single-layer GaS in contact with VN(100) by ML-r2SCAN+rVV10 with HSE06 band edges (remark: this method failed a lab check) → electron barrier 0.40 eV
single-layer ZrNCl in contact with Zn(10-10) by ML-r2SCAN+rVV10 with HSE06 band edges (remark: this method failed a lab check) → electron barrier 0.21 eV
monolayer HfSe2 on Cu(111) by ML-r2SCAN+rVV10 with HSE06 band edges (remark: this method failed a lab check) → electron barrier 0.17 eV
single-layer GaS in contact with Cr(110) by ML-r2SCAN+rVV10 with HSE06 band edges (remark: this method failed a lab check) → electron barrier 0.86 eV
monolayer GaSe on Pt3Sn(111) by ML-r2SCAN+rVV10 with HSE06 band edges (remark: this method failed a lab check) → electron barrier 1.11 eV
single-layer BiOI in contact with Fe(100) by ML-r2SCAN+rVV10 with HSE06 band edges (remark: this method failed a lab check) → electron barrier -0.70 eV
single-layer ZrSe3 in contact with TaN(100) by ML-r2SCAN+rVV10 with HSE06 band edges (remark: this method failed a lab check) → electron barrier 0.25 eV
single-layer WSe2 in contact with RhTe2 by ML-r2SCAN+rVV10 with HSE06 band edges (remark: this method failed a lab check) → electron barrier 1.26 eV